At the ML model of the study of adsorption in HSE06+D4 (starting from r²SCAN's structures) level, the (0001) surface of YScSeS (R3m, no. 160) shows a HSE06-D4 Ead of S of -3.25 eV.
At the ML-r²SCAN+rVV10 level, BaHfSe2S (Pnma, no. 62) shows an E_f of -2.02 eV/atom.
At the ML-r2SCAN level, YPdMn (Cmcm) shows an electron-phonon resistivity at 300 K of 50 uOhm cm.
According to ML-r2SCAN, Pd5Si6Ag (Cmmm, no. 65) has a plasma frequency ωp of 5.47 eV.
At the ML-r2SCAN level, Sr3Pd2Ga9 (Immm, no. 71) shows a K0 of 64 GPa.
According to ML-r2SCAN, Tl2HgGeTe2S2 (Fmm2, no. 42) has a shear modulus of 9.9 GPa.
At the ML-r2SCAN level, a neutral Pt vacancy in Cr9Ge11Mo9Pt6 (R3m) (Pt-rich) shows an energy of formation of 1.57 eV.
According to ML-r2SCAN, CsBiTeO4 (R-3m, no. 166) (at T = 300 K) has a lattice thermal conductivity κl in the absence of isotopic disorder of 1.06 W/(m K).
According to ML-r2SCAN, the (11-23) surface of CeHfGe3 (P63/mmc, no. 194) has a specific surface energy of 1.28 J/m².
According to ML-r2SCAN, the (1 2 1) surface of Y5ZnTe4 (I4/m, no. 87) has an E_vac − EF of 3.20 eV.
According to ML-r2SCAN, amorphous Ti65La25Nb10 oxide (remark: a learned potential made the glass) has a low-frequency dielectric constant of 28.3.
According to ML-r²SCAN+U, NaV2Ge4B4O19 (P1, no. 1) has an estimated electronic band gap of 1.45 eV.
According to ML-r2SCAN, Na10Sn2MoF14 (P-1, no. 2) has a K0 of 37.6 GPa.
According to ML-r2SCAN, the (0 1 0) surface of LaRh3BP (Cmcm, no. 63) has an E_vac − EF of 3.52 eV.
At the ML-r2SCAN level, the (101) surface of CaZnBi2 (I4/mmm) shows an E_vac − EF of 3.91 eV.
According to ML-r2SCAN, AgPTeO6 (Cc) (at 300 K) has a lattice thermal conductivity κl in the absence of isotopic disorder of 2.04 W/(m K).
At the ML-HSE06 level, the (0 1 0) surface of In2SiSe5 (P21/c, no. 14) (from the bulk band edges) shows an E_vac − E_VBM of 6.43 eV.
According to ML-r²SCAN+rVV10, Cs2Pd2US4 (C2/m) has an E_f of -1.28 eV/atom.
According to ML-r2SCAN, the (10-10) surface of Hf3Co8Au (P3m1, no. 156) has an E_vac − EF of 4.20 eV.
According to ML-r2SCAN, a Ni3Sb/HfO2 stack (remark: a learned potential made the glass) has a rigid work of separation of 0.59 J/m².
According to ML-r²SCAN+U, BiHfO(SbO4) (P-1, no. 2) has a hole effective mass of 2.05 m_e.
According to ML-r2SCAN, amorphous Al40Mg31Sr29 oxide (remark: a learned potential made the glass) has a formation energy E_f of -3.05 eV/atom.
According to ML-PBEsol, the (3 1 0) surface of VCuZn (I4mm, no. 107) has an E_vac − EF of 4.16 eV.
According to ML-r2SCAN, Ca and Pt on each other's sites in Ca4PtSe6 (R-3c) (charge: 0) has an antisite pair formation energy (nearby sites) of 2.51 eV.